Estimated by a model fitted to DFT

## hafnon, HfSiO4, P_O-Cl_i complex
ML-predicted HSE06 results
remark: shallow levels aren't counted
+4/+2 level, VBM-referenced: 1.84 eV

## β-Ga2O3, Mn interstitial beside a Ca atom occupying a Ga site
estimated HSE06 results
remark: shallow levels aren't counted
ε(0/-1) − E_V: 3.98 eV